Estimates, from a fitted model

Table. ML-estimated electronic dielectric constant.
Y₂CdO₄, 3.74
Ba2MgFe2O6, 4.04
LiMg₀.₀₂Co₀.₉₈O₂.₀₅₈, 5.7
Ba₂Sr₂Ga₁₂O₂₂ (No. 166), 3.21
Fe₀.₃₄Gd₀.₆₆VO₄, 4.50
NaBe₃B₆H₂₅, 2.39
VAg₃S₄, 5.9
Rb₀.₈₅Br₀.₁₅AsSe₂, 6.0
B₀.₆₄La₀.₁₁₇Eu₀.₀₁₃Ga₀.₂₃N, 4.56
HfS2O6, 3.07
AlS, 5.9
Ba₀.₉Zn₀.₁O, 3.92
Ca₂Mg₂Fe₁₂O₂₂, 5.3
Nb₂NiS₅, 22.7
NiRh₂O₄, 6.6
Ga₂Ag₃Cl₉, 2.93
Ba8Co8S23, 7.0
NaCs₄Os₂Br₁₃, 3.84
Cs₃P, 6.6
NaGaSe₂, 5.4
BaCu₃Se₄O₁₂, 3.64
CsWSCl₅, 3.92
RbICl₄, 3.23
ReMoSe₂Cl₁₈, 4.34